Output of a DFT surrogate for real and hypothetical materials:

* CsTl2CdCl5 (I4/mcm): ML-r2SCAN+rVV10 electron effective mass 0.7 m_e
* Cm AlGa3N4(010) [wurtzite (11-20)]/Fddd TiSi2(111) interface: ML-r2SCAN+rVV10 (remark: this method failed a lab check) work of separation 1.8 J/m²
* Rb3LiMgCd3As4 (Cm): ML-DFT-r2SCAN mean lattice thermal conductivity with one isotope of each element at 300 K by the Boltzmann equation in r2SCAN 1.1 W/(m K)
* Rb2U3ZrO12(12-32) slab (R-3m): ML-DFT-r2SCAN surface energy 0.7 J/m2